Machine-learning estimates for materials that may not exist.

ZnSi2O5 in P21/c
functional: ML-HSE06
high-frequency dielectric constant: 2.49